Formula, Symmetry, Functional, Predicted energy gap [eV]
YAl3N4, "Pmn2_1, no. 31", ML-HSE06 hybrid DFT, 4.05